Surrogate-model predictions

{"formula": "indium monophosphide", "case": "(F_{i} + Re_{In}) complex", "xc": "ML-estimated HSE06", "pairing energy (neutral pair from neutral constituents, energy cost of separating the pair) [eV]": 1.33}
{"formula": "cubic Sc2O3", "sg": "Ia-3", "case": "C on O's site next to interstitial C", "xc": "ML-estimated HSE06", "pairing energy (C_{O} (q = +3) + C_{i} (q = +1) ⇌ (C_{O}–C_{i}) (q = +4), energy cost of separating the pair) [eV]": 3.07}
{"formula": "bixbyite In2O3", "sg": "Ia-3", "case": "interstitial F next to interstitial In", "xc": "ML-predicted HSE06", "pairing energy (F_{i} (q = -1) + In_{i} (q = +3) ⇌ (F_{i}–In_{i}) (q = +2), energy cost of separating the pair) [eV]": 1.51}
{"formula": "elemental silicon", "case": "(Fe_{i} + Pd_{Si}) complex", "xc": "ML-estimated HSE06", "pairing energy (Fermi level in the middle of the gap, energy cost of separating the pair) [eV]": 0.82}